Values estimated by a neural network (not simulated directly)

Calculations on SmPd2Sn in Pnma with ML-r2SCAN yield a resistivity–mean free path product along the worst axis of 50.0 ×10⁻¹⁶ Ω m².
With ML-r2SCAN, we obtain for Ta5Al11 in P4mm a solar-weighted absorptance of an optically thick sample of 45.5 %.
With ML-r2SCAN + SOC, we obtain for Li2ZnSiO4 in Pnma a spin-splitting strength α in the conduction band of 0.0000 eV Å.
With ML-r2SCAN+U+rVV10 shifted to the HSE06 gap, we obtain for RbFe2PbBr8 in Pca2_1 an index of refraction at 589 nm of 2.09.
Calculations on ZnCr2TiO6 in R3 with ML-r2SCAN+U yield a logarithmic derivative of the magnetic moment with respect to volume of 0.19.
With ML-r2SCAN, we obtain for GdSeBr in F-43m a predicted minimum vertical gap between the valence and conduction bands of 2.65 eV.
With ML-r2SCAN+U, we obtain for Ba3YFeO6 in R-3c (absolute temperature 300 K) a lattice contribution to the thermal diffusivity of 1.95 mm²/s.
With ML-r2SCAN, we obtain for V4Ti3Mo in Pmmm a minimum plasma energy ħω_p of 3.09 eV.
With ML-r2SCAN, we obtain for HgBeO2 in I-42d an average LO phonon energy of 53.4 meV.
Calculations on Hf5Mn4ZnPtN6 in P4/mmm with ML-r2SCAN yield a DOS at the Fermi level (SOC included) of 0.237 per eV per atom.
Calculations on LiYGe2Br8 in P-1 with ML-r2SCAN+rVV10 shifted to the HSE06 gap yield a n(0) of 2.09.
With ML-r2SCAN+rVV10 with HSE06 band edges, we obtain for tetragonal Bi2OS2(001)/trigonal CaCd2Sb2(0001) an Ec(film) - Ec(substrate) of -1.19 eV.